Surrogate-model predictions

L12 NbIr3 (100)/η′-Cu6Sn5 (001) stack by ML-predicted r2SCAN+rVV10 → work per unit area to separate the interface into two free surfaces 3.86 J m⁻²
tetragonal Sr2TiO4 (001)/rhombohedral NaRhO2 (10-14) stack by ML-predicted r2SCAN+rVV10 → work per unit area to separate the interface into two free surfaces 1 J m⁻²